Wherever a method is named below, the value is a machine-learned estimate of what it would give, not a calculation or measurement. Some random noise has been added.

Going by ML-HSE06 hybrid DFT, the binding energy for neutral defects (isolated defects minus complex) for substitutional Na on the W site paired with interstitial S in tungstenite (WS2) (P63/mmc) should be 1.46 eV.
If ML-r2SCAN meta-GGA is used for a single Pt interstitial at the interface of HfH2 on Si(001) (remark: an idealized interface), the resulting dopant segregation energy (positive if the dopant prefers the semiconductor interior to every interface site) is about -2.1 eV.
The predicted binding energy (separated minus paired, all defects neutral) for Si occupying one Mo site and an adsorbed O atom side by side in 1L-MoSe2, using ML-HSE06 hybrid DFT, is 2.2 eV.
For an interface holding Mg at 5.7 atoms per nm² between Zn(0001) and SrMoO4(001) (remark: not checked against measurements), the relaxed film-substrate work of separation at the ML-r2SCAN meta-GGA level of theory is 1.00 J m-2.
Here the binding energy (> 0 is attractive) for neutral defects for a nearest-neighbor In_Ge–W_i pair in diamond-cubic germanium is given by ML-HSE06 hybrid DFT as 1.35 eV.
Estimated complex binding energy for neutral defects (positive if bound) for a defect pair of S-site Te and S-site Se in 2H-S2W (P6_3/mmc, no. 194) (ML-HSE06 hybrid DFT): 0.5 eV.
The ML-r²SCAN+rVV10 prediction for the work of separation of the interface between Cu(111) and Nb-terminated NbB2(0001) containing H at a coverage of 2/3 ML (remark: this method has passed no lab check, and failed one on pairs that react) is about 2.4 J m-2.
With ML-HSE06 hybrid DFT, the binding energy of the complex (neutral defects, positive = bound) for an Al vacancy adjacent to substitutional Sb on the Al site in wurtzite aluminum nitride is about 5.08 eV.
When an Ag interstitial defect complexed with Br incorporated on the Si sublattice in zinc-blende Si0.5Ge0.5 (F-43m, alloy in an ordered configuration) is treated with ML-HSE06 hybrid DFT, the E_bind (neutral defects, energy cost of separating the pair) is 2.0 eV.
For diamond cubic Si (Fd-3m) containing Al at an interstitial site attached to a cluster of two Ga substituted next to a vacancy, the trapping energy (energy released when the neutral cluster binds one more neutral interstitial) at the ML-HSE06 hybrid DFT level of theory is 4.2 eV.
ML-HSE06 hybrid DFT predicts the pairing energy (neutral defects, energy released on pairing) for C on O's site next to interstitial Zr in HfZrO4 (Pc, an ordered alloy) to be 5.2 eV.
ML-r2SCAN meta-GGA predicts the work of separation (relaxed, with the impurity staying on whichever surface gives the lower energy) for the Os(0001)/B-terminated NbB2(0001) stack with 3.4e14 atoms/cm² of F between the layers (remark: not checked against measurements) to be 1.0 J m-2.
